compound & symmetry & functional & ε_∞ \\
\hline
BaErAgS₃ & #12 & ML-HSE06 & 5.72 \\
FeTaWO₆ & #102 & ML-HSE06 & 5.62 \\
Cu₃NbTe₄ & #215 & ML-HSE06 & 8.5 \\
Zr₂(CN₂)F₆ & #65 & ML-r²SCANh & 2.68 \\